Estimates, from a fitted model

For each compound: ML-estimated forbidden gap [eV]; ML-estimated static dielectric constant; ML-estimated bulk modulus [GPa]
Nd5O15Ta3 4.37, 23, 141
Ba2CrO6Re (Fm-3m) 0.32, 20, 159
ZnCu2SnS0.8Se3.2 1.14, 13, 63
Dy3F3O6W 3.93, 17, 142
H21Re2Sr2Y 3.55, 9, 30.6
Hg2In4PdPtS10 1.45, 19, 64
TeH0.1Se1.9 1.23, 28, 20.1
Hf5Nb2O14 2.74, 24, 194
Ag2BGaS4 3.14, 9, 80
SrHg0.99Fe0.01SnS4 2.58, 13, 37.7
Rb0.95Cs0.05CdCO3F 5.09, 12, 60
Cd0.9Mg0.1Cu2B2O6 2.55, 7.9, 102
Ge0.68Sn0.32O2 4.13, 13, 206
Al4CdMnS8 3.38, 9, 49.9
Al2Ca2O9Si2 7.68, 9, 152
Ga4C3 1.57, 19, 141